{"formula": "amorphous gallium-phosphorus-selenium (5 at.% Ga, 49 at.% P and 46 at.% Se)", "xc": "ML-r²SCAN with HSE06's shift", "remark": "a learned potential made the glass; this method failed a lab check", "predicted Tauc optical gap [eV]": 1.6}
{"formula": "SrGa2Si2O8", "sg": "No. 165", "xc": "ML-r²SCAN", "static dielectric constant κ": 7}